| Crystal | Symmetry | Functional | ρ(300 K) [μΩ-cm] |
|---|---|---|---|
| CaPdIn | Pnma | ML-r²SCAN | 18.2 |
| Tm3Ni6Si2 | Im-3m, cubic | ML-GGA-PBEsol | 67 |
| Cu3GeAu3 | P-31m, trigonal | ML-r²SCAN | 13.5 |
| Ni8Ca | I4/mmm, tetragonal | ML-GGA-PBEsol | 6.4 |
| La6Mn14Ag3Ge2B4 | Fddd, orthorhombic | ML-r²SCAN | 179 |
| YCoC2 | P4/nmm, tetragonal | ML-r²SCAN | 18.7 |
| V3Pt | Pm-3n, cubic | ML-r²SCAN | 95 |
| La2InC | P63/mmc, hexagonal | ML-r²SCAN | 138 |